Surrogate-model predictions

crystal  space group  system  functional  remark  result
monoclinic HfO2  P21/c  Ag on Hf's site next to Li on Hf's site  surrogate HSE06  shallow levels aren't counted  transition level above valence band (-1/-2) 1.25 eV
β-Ga2O3  C2/m  V_O-Mn_i complex  ML-HSE06  shallow levels aren't counted  thermodynamic +2/+1 level above the valence band 2.63 eV
bixbyite Sc2O3  -  Ge at a Sc site beside B in place of one Sc atom  ML-predicted HSE06  shallow levels aren't counted  thermodynamic charge transition level (-1/-3) from the valence band 5.31 eV
4H-SiC  -  Mo on Si's site next to interstitial C  ML-HSE06  shallow levels aren't counted  location of ε(-1/-2) above the valence band edge 2.85 eV
hafnon, HfSiO4  -  C replacing an O atom next to Ti replacing a Hf atom  ML-estimated HSE06  shallow levels aren't counted  ε(+1/0) referenced to the valence band edge 3.1 eV
m-ZrO2  -  S_O substitution beside F replacing an O atom  ML-predicted HSE06  shallow levels aren't counted  +3/+1 level relative to the VBM 1.78 eV
wurtzite GaN  -  Fe_i interstitial beside phosphorus at a nitrogen site  ML-HSE06  shallow levels aren't counted  transition level for +2/+1 relative to the VBM 1.14 eV
alpha-quartz SiO2  -  N on O's site next to Re on Si's site  surrogate HSE06  shallow levels aren't counted  ε(0/-1) − E_V 6.16 eV